# Surrogate-model predictions for possibly hypothetical materials (not calculations)

Formula & Symmetry & Case & Method & Frequency below which phonons contribute 50% of κ$_{L}$ [cm-1] \\
\hline
RbZn2F5 & C2 & at 300 K & ML-r²SCAN & 42.5 \\